Predictions of a model fitted to DFT for materials that may not exist:

Calculations on HoRbSe₂ (R3̄m, rhombohedral) with ML-r²SCAN+rVV10 yield a m*_h,∥c of 3.9 m0.
With ML-r²SCAN+rVV10, we obtain for MoMnSe₄ (P6̄m2, hexagonal) a m*_h,∥c of 1.95 m0.
With ML-DFT-r2SCAN, we obtain for CrBa₃N₄ (Pbca, orthorhombic) a m*_h,∥c of 5.9 m0.
Calculations on TiRbIO₆ (P6₃22, hexagonal) with ML-DFT-r2SCAN yield a m*_h,∥c of 10.5 m0.
Calculations on Ba2SnS4 (Pnma) with ML-r²SCAN+rVV10 yield a m*_h,∥c of 2.50 m0.
With ML-DFT-r2SCAN, we obtain for Ca3Al3TaSi2O14 (P321) a m*_h,∥c of 2.29 m0.
With ML-DFT-r2SCAN, we obtain for GaScBa₂S₅ (Cmc2₁, orthorhombic) a m*_h,∥c of 2.77 m0.
Calculations on Zn₂Ba₂ClF₇ (P2₁/m, monoclinic) with ML-DFT-r2SCAN yield a m*_h,∥c of 4.9 m0.
Calculations on NaBaNdSn3O9 (P212121) with ML-DFT-r2SCAN yield a m*_h,∥c of 7.8 m0.
With ML-DFT-r2SCAN, we obtain for SnBa₃SeS₃ (R3m, rhombohedral) a m*_h,∥c of 0.67 m0.
With ML-DFT-r2SCAN, we obtain for HfLiYSe₄ (Imma, orthorhombic) a m*_h,∥c of 0.76 m0.
With ML-r²SCAN+rVV10, we obtain for C4H8ClCuOS (P21/c) a m*_h,∥c of 6.5 m0.
With ML-r²SCAN+rVV10, we obtain for Ga₃SI₄Br₃ (P3m1, trigonal) a m*_h,∥c of 7.6 m0.
With ML-DFT-r2SCAN, we obtain for Y₂LiRbF₈ (Pmmm, orthorhombic) a m*_h,∥c of 10.4 m0.
With ML-r²SCAN+rVV10, we obtain for UAgSr₂S₅ (Cmc2₁, orthorhombic) a m*_h,∥c of 2.20 m0.
Calculations on Bi₂Ca₃Te₆ (P3̄m1, trigonal) with ML-r²SCAN+rVV10 yield a m*_h,∥c of 1.38 m0.
Calculations on Li₂TlNaTe₂ (P3̄m1, trigonal) with ML-r²SCAN+rVV10 yield a m*_h,∥c of 0.61 m0.
With ML-DFT-r2SCAN, we obtain for Ni₂O₅Te (Pnnm, orthorhombic) a m*_h,∥c of 5.4 m0.
Calculations on YbKO₂ (R3̄m, rhombohedral) with ML-DFT-r2SCAN yield a m*_h,∥c of 8.6 m0.
With ML-r²SCAN+rVV10, we obtain for HfCoS₃ (R3̄, rhombohedral) a m*_h,∥c of 1.85 m0.
Calculations on RuMnBa₂O₆ (C2/m, monoclinic) with ML-r²SCAN+U yield a m*_h,∥c of 2.61 m0.
With ML-DFT-r2SCAN, we obtain for Cu₃FrO₂ (P3̄m1, trigonal) a m*_h,∥c of 6.7 m0.
Calculations on Mn₂TlCs₃Cl₈ (P3̄m1, trigonal) with ML-r²SCAN+U+rVV10 yield a m*_h,∥c of 7.4 m0.
With ML-r²SCAN+rVV10, we obtain for BiTlSeTe (R3m, rhombohedral) a m*_h,∥c of 0.177 m0.
With ML-DFT-r2SCAN, we obtain for SnBaGe₃O₉ (P6̄c2, hexagonal) a m*_h,∥c of 1.57 m0.
Calculations on Cs₈Mg₄Ga₃AsAu₄ (Pnma, orthorhombic) with ML-DFT-r2SCAN yield a m*_h,∥c of 4.7 m0.
Calculations on CdTl₂GeBr₆ (R3̄, rhombohedral) with ML-r²SCAN+rVV10 yield a m*_h,∥c of 0.91 m0.
With ML-r²SCAN+rVV10, we obtain for CdAg₂SiSe₄ (I4̄2m, tetragonal) a m*_h,∥c of 1.24 m0.
Calculations on KNdSe₂ (P2₁2₁2₁, orthorhombic) with ML-DFT-r2SCAN yield a m*_h,∥c of 2.04 m0.
With ML-DFT-r2SCAN, we obtain for SrBiO3 (R3) a m*_h,∥c of 8.3 m0.
Calculations on Rb4WS5 (P21) with ML-DFT-r2SCAN yield a m*_h,∥c of 6.3 m0.
With ML-DFT-r2SCAN, we obtain for B₂YO₃N (I4mm, tetragonal) a m*_h,∥c of 2.51 m0.